- amorphous (ZrO2)0.93(Al2O3)0.07: ML-r²SCAN (remark: a learned potential made the glass) static relative permittivity 22